amorphous Ge36Sb11Te53
functional: ML-r2SCAN+rVV10
remark: a learned potential made the glass
ΔE$_{f}$: 0.06 eV per atom

Ca3As8Te3 in Pmn21, neutral Ca vacancy, Ca-rich
functional: ML-r2SCAN+rVV10
E$_{form}$: 5.17 eV